Ca₇Mg₂Sn₁₅BiSb₁₄ (Cmm2, No. 35) was studied in ML-r2SCAN+rVV10, where its plasma frequency equals 2.29 eV. Within ML-r²SCAN, strontium aluminum nitride (Sr₃Al₂N₄) (Pnna, No. 52) is found to have a high-frequency dielectric constant ε_∞ (r2SCAN) of 5.12.